Read every value below as a machine-learned estimate of what the stated method would give, not as a calculation or measurement. Some random noise has been added.

Note on Pd(111) deposited over 14.0 atoms of O per square nanometre on rutile-type SnO2(110) (remark: this method failed a lab check: a work of adhesion's change between two substrates): relaxed work of adhesion with estimated r2SCAN+rVV10 is 1.1 J/m2.
Density functional theory with estimated HSE06 puts the complex binding energy (sum of the two neutral formation energies minus that of the neutral pair) for the O-on-Ge substitution next to interstitial Hf in SiGe (F-43m) at 2.7 eV.
The estimated r2SCAN result for the relaxed work of separation (impurity left on the energetically preferred surface) of the NiAl(110)/VC(001) (rock salt structure) boundary decorated with 1/2 ML of N (remark: not checked against measurements) is about 0.93 J/m2.
The value we adopt for the estimated HSE06 neutral complex binding energy of an interstitial Au atom as a nearest neighbour of substitutional C on the W site in WS2 (P63/mmc) is 1.89 eV.
What does estimated HSE06 give for the pair binding strength (energy by which the neutral pair lies below its separate neutral constituents) of Be on the Ge sublattice directly beside a vacancy left by a missing Ge atom in SiGe, ordered as zinc blende (the real alloy is random)? 0.65 eV.
As for a complex of the Sb_Ge substitutional defect and the Nb interstitial at nearest-neighbour separation in SiGe, the binding energy (neutral pair relative to its separate neutral parts, positive if bound) with estimated HSE06 comes out at about 0.8 eV.
Modelling W at an interstitial site adjacent to substitutional Sr in germanium with estimated HSE06, one finds that the complex binding energy (sum of the two neutral formation energies minus that of the neutral pair) is 1.9 eV.
Estimated r2SCAN+rVV10 predicts the relaxed interfacial work of separation for B-ended TaB2(0001) (aluminium diboride structure) coated with Pb(111), with S at an areal density of 4.0 nm^-2 at the boundary (remark: this method has passed no lab check, and failed one on pairs that react) to be 1.1 J/m2.
For V3Ir on Ge(001) with one Pt atom in an interstitial position at the interface (remark: an idealized interface), the interfacial segregation energy expected from estimated r2SCAN is -2.7 eV.
Applied to Au at an interstitial site in the first coordination shell of one Pt atom in place of a host Si atom in Si, estimated HSE06 gives the neutral complex binding energy as 1.1 eV.
The estimated r2SCAN+rVV10 result for the relaxed work of separation (cost per unit area of detaching the film, with the impurity on the more favourable face) of Na(110) in contact with B-ended MoB2(0001) (rhombohedral MoB2 structure) across an interface containing 7.1e14 C atoms per square centimetre (remark: this method has passed no lab check, and failed one on pairs that react) is about 1.9 J/m².
